Machine-learning estimates, not calculations

Crystal, Method, Remark, Result
NaF (100) [Fm-3m]/Ba3SiO5 (001) [I4/mcm], ML-r2SCAN+rVV10, -, work of separation per unit area 0.39 J m⁻²
PdSi (111) [Pnma]/In (001) [I4/mmm], ML-r2SCAN+rVV10, -, work of separation per unit area 1.85 J m⁻²
ZrO2 (111) [Fm-3m]/MoS2 (0001) [R3m], ML-r2SCAN+rVV10, -, work of separation per unit area 0.38 J m⁻²
TaTe2 (20-1) [C2/m]/Cr2AlC (0001) [P6_3/mmc], ML-r2SCAN+rVV10, -, work of separation per unit area 1.94 J m⁻²
Ti8C5 (01-12) [R-3m]/VRh3 (100) [Pm-3m], ML-r2SCAN+rVV10, -, work of separation per unit area 4.26 J m⁻²
P-3m1 MgO2H2(0001) on Pnma PbBr2(001), ML-r2SCAN+rVV10, -, work of separation per unit area 0.24 J m⁻²
TbMg (111) [Pm-3m]/TbHg (110) [Pm-3m], ML-r2SCAN+rVV10, -, work of separation per unit area 1.94 J m⁻²
R-3c CaCO3(0001) on Fd-3m C(111), ML-r2SCAN+rVV10, -, work of separation per unit area 1.19 J m⁻²
Li (100) [Im-3m]/Mo3Te4 (10-11) [R-3], ML-r2SCAN+rVV10, -, work of separation per unit area 2.02 J m⁻²
Cd (0001) deposited on Bi2O3 (010) (bismite structure), ML-r2SCAN+rVV10, this method failed a lab check: a work of adhesion's change between two substrates, interface separation energy 0.47 J m⁻²
Pm-3m LuMg(110) on Pm-3m TmTl(110), ML-r2SCAN+rVV10, -, work of separation per unit area 2.24 J m⁻²
TiC (100) [Fm-3m]/Sb2Te (0001) [P-3m1], ML-r2SCAN+rVV10, -, work of separation per unit area 0.67 J m⁻²
TiSe (10-10) [P6_3/mmc]/Ag2SiS3 (001) [P2_1/c], ML-r2SCAN+rVV10, this method failed a lab check: work of separation, work of separation per unit area 0.63 J m⁻²
LaCd (100) [Pm-3m]/CaF2 (111) [Fm-3m], ML-r2SCAN+rVV10, this method failed a lab check: work of separation, work of separation per unit area 0.58 J m⁻²
V3Si (110) [Pm-3n]/HoHg (100) [Pm-3m], ML-r2SCAN+rVV10, -, work of separation per unit area 3.37 J m⁻²
Ag (100) [Fm-3m]/PdCu3 (100) [Pm-3m], ML-r2SCAN+rVV10, -, work of separation per unit area 2.74 J m⁻²
CuAl (11-2) [C2/m]/Ag (110) [Fm-3m], ML-r2SCAN+rVV10, -, work of separation per unit area 2.19 J m⁻²
Mo (110) [Im-3m]/AlGaAs2 (100) [P-4m2] [zincblende (110)], ML-r2SCAN+rVV10, this method failed a lab check: work of separation, work of separation per unit area 2.68 J m⁻²
GeTe (110) [Fm-3m]/Cu2O (110) [Pn-3m], ML-r2SCAN+rVV10, -, work of separation per unit area 1.29 J m⁻²
RuO2 (101) [P4_2/mnm]/IrO2 (101) [P4_2/mnm], ML-r2SCAN+rVV10, -, work of separation per unit area 4.34 J m⁻²
MoGe2 (001) [Pnma]/Ni3B (001) [Pnma], ML-r2SCAN+rVV10, -, work of separation per unit area 4.1 J m⁻²
Ta2N (11-2-1) [P-31m]/HfSiS (001) [P4/nmm], ML-r2SCAN+rVV10, -, work of separation per unit area 1.63 J m⁻²
CuAl2 (211) [I4/mcm]/CdAs2 (110) [I4_122], ML-r2SCAN+rVV10, this method failed a lab check: work of separation, work of separation per unit area 1.18 J m⁻²
ZrO2 (110) [Fm-3m]/Te (10-10) [P3_121], ML-r2SCAN+rVV10, -, work of separation per unit area 0.52 J m⁻²
PtGe (101) [Pnma]/Sb2TeSe2 (0001) [R3m], ML-r2SCAN+rVV10, this method failed a lab check: work of separation, work of separation per unit area 0.7 J m⁻²
Pb(111) on MgTiO3(0001) (ilmenite structure), ML-r2SCAN+rVV10, this method failed a lab check: a work of adhesion's change between two substrates, interface separation energy 0.54 J m⁻²
Ta2GaC (0001) [P6_3/mmc]/K (100) [Im-3m], ML-r2SCAN+rVV10, -, work of separation per unit area 1.15 J m⁻²
CoGa (110) [Pm-3m]/AlSb (110) [F-43m], ML-r2SCAN+rVV10, this method failed a lab check: work of separation, work of separation per unit area 1.55 J m⁻²
LuPd (110) [Pm-3m]/TaN (11-20) [P-62m], ML-r2SCAN+rVV10, -, work of separation per unit area 2.89 J m⁻²
Pm-3n Nb3Ge(100) on Fm-3m InTe(111), ML-r2SCAN+rVV10, -, work of separation per unit area 2.49 J m⁻²
Fm-3m Pt(111) on I4/mmm Ba2PbO4(112), ML-r2SCAN+rVV10, this method failed a lab check: work of separation, work of separation per unit area 1.48 J m⁻²
Ni2Ge (001) [Pnma]/La2O3 (0001) [P-3m1], ML-r2SCAN+rVV10, this method failed a lab check: work of separation, work of separation per unit area 1.38 J m⁻²